These calculated values have been blurred a little, so none is exact

{"formula": "Al2O3", "sg": "R-3c", "case": "interstitial Cu diffusion, corundum, charge +2, unpaired electrons: 1", "xc": "approximate HSE06", "migration barrier (in all three dimensions) [eV]": 2.17}
{"formula": "CaF2", "sg": "Fm-3m", "case": "Ar on interstitial sites in the 0 charge state, fluorite-type", "xc": "approximate r2SCAN", "migration enthalpy (in all three dimensions) [eV]": 0.95}
{"formula": "wurtzite AlN", "case": "Ti in place of one Al atom", "xc": "approximate HSE06", "(0/-1) level measured from the valence band maximum [eV]": 5.32}
{"formula": "Cu", "sg": "Fm-3m", "case": "Cr_Cu-V_Cu pair, fcc", "xc": "approximate r2SCAN", "energy barrier for diffusion (excluding formation) (in all three dimensions) [eV]": 0.68}
{"formula": "rutile GeO2", "case": "mobile interstitial S in the +2 charge state", "xc": "approximate r2SCAN", "migration barrier (along [1 1 0]) [eV]": 2.01}
{"formula": "beta-Ga2O3", "sg": "C2/m", "case": "Zn substituting for Ga", "xc": "approximate HSE06", "+1/0 level relative to the VBM [eV]": 0.53}
{"formula": "zinc-blende GaAs", "sg": "F-43m", "case": "Sn_Ga-V_As complex", "xc": "approximate HSE06", "remark": "Sn_Ga–v_As can rearrange into a lower defect; v_As can rearrange into a lower defect", "pair binding energy (Sn_Ga(+1) + v_As(-1) → Sn_Ga–v_As(0)) [eV]": 0.95}
{"formula": "rhombohedral LaAlO3", "sg": "R-3c", "case": "La vacancy", "xc": "approximate HSE06", "location of ε(-2/-3) above the valence band edge [eV]": 0.95}
{"formula": "diamond cubic Si", "sg": "Fd-3m", "case": "nearest-neighbour configuration of the B-on-Si substitution and a single O interstitial", "xc": "approximate HSE06", "charge-conserving binding energy for B_Si(-1) + O_i(0) → B_Si–O_i(-1) [eV]": 0.01}
{"formula": "ZnTe", "sg": "F-43m", "case": "As substituting Te and migrating via a Te vacancy, q = +1, zinc-blende", "xc": "approximate r2SCAN", "kinetic barrier to long-range diffusion (in all three dimensions) [eV]": 2.22}
{"formula": "fluorite-type CoSi2", "case": "Ti_Co with a neighbouring V_Co", "xc": "approximate r2SCAN", "migration enthalpy (in all three dimensions) [eV]": 3.09}
{"formula": "HfZrO4", "sg": "Pc", "case": "nearest-neighbour pair of the Sr-on-Hf substitution and Ta on the Hf sublattice, an ordered alloy", "xc": "approximate HSE06", "remark": "the host may rearrange around Sr_Hf–Ta_Hf(+2); the host may rearrange around Sr_Hf(+1)", "binding energy (positive if they attract) (Sr_Hf(+1) + Ta_Hf(+1) → Sr_Hf–Ta_Hf(+2)) [eV]": -0.11}
{"formula": "ZnS", "sg": "F-43m", "case": "migration of interstitial molybdenum, zinc-blende, charge +3, unpaired electrons: 3", "xc": "approximate r2SCAN", "migration energy (in all three dimensions) [eV]": 1.73}
{"formula": "monoclinic HfO2", "case": "titanium replacing a hafnium atom beside a scandium atom occupying a hafnium site", "xc": "approximate HSE06", "-1/-2 level relative to the VBM [eV]": 3.64}
{"formula": "zinc-blende InP", "case": "P on In's site next to P on In's site", "xc": "approximate HSE06", "binding energy with the Fermi level at the conduction band's bottom [eV]": 0.98}
{"formula": "4H-SiC", "case": "nearest-neighbor pair of phosphorus substituting for silicon and aluminum replacing a silicon atom", "xc": "approximate HSE06", "complex binding energy with E_F at the conduction band's bottom [eV]": 0.85}